Estimates for ideal, clean interfaces

formula & functional & remark & work of separation [J/m²] \\
\hline
Mo$_2$C (101)/K (110) interface & estimated r²SCAN+rVV10 & this method has passed no lab check, and failed one on pairs that react & 1.03 \\
cubic LuRh$_2$ (100) on an A15 Nb$_3$Au (100) substrate & estimated r²SCAN+rVV10 & - & 5.11 \\
TiAl3-type NbGa$_3$ (001) on a tetragonal Ta$_2$B (101) substrate & estimated r²SCAN+rVV10 & - & 3.97 \\
body-centered cubic Na (100) on a cubic ScAl$_3$ (111) substrate & estimated r²SCAN+rVV10 & - & 0.85 \\
orthorhombic FeP$_2$ (001) on a hexagonal MoS$_2$ (0001) substrate & estimated r²SCAN+rVV10 & - & 0.94 \\
cubic Mo$_3$Si (111) on a tetragonal MoSi$_2$ (110) substrate & estimated r²SCAN+rVV10 & - & 4.09 \\
P4/nmm ThOS(001) on I4/mcm SrS2(001) & estimated r²SCAN+rVV10 & - & 0.51 \\
rutile-type RuO$_2$ (110) on an orthorhombic Nb$_2$C (100) substrate & estimated r²SCAN+rVV10 & - & 4.01 \\
body-centered cubic Mo (110) on a cubic ZrRu (100) substrate & estimated r²SCAN+rVV10 & - & 4.98 \\
cubic LuPd (110) on an A15 W (110) substrate & estimated r²SCAN+rVV10 & - & 3.86 \\
cubic Nb$_3$Sn (111) on a body-centered cubic Li (111) substrate & estimated r²SCAN+rVV10 & - & 1.96 \\
orthorhombic SrSn (010) on a body-centered cubic Li (110) substrate & estimated r²SCAN+rVV10 & - & 0.73 \\